- WPt2 in Immm: ML-PBEsol+SOC resistivity ρ at 300 K 16.8 micro-ohm cm
- amorphous La57Si43 oxide: ML-r2SCAN (remark: a learned potential made the glass) static relative permittivity εr 15.8
- tetragonal Sn(110) on B2 TiTc(100): ML-r2SCAN+rVV10 (remark: this method failed a lab check) work of separation per unit area 3.67 J m-2
- cubic Fe7In in Im-3m, cubic, (110)-oriented surface: ML-r2SCAN surface energy per unit area 1.91 J m-2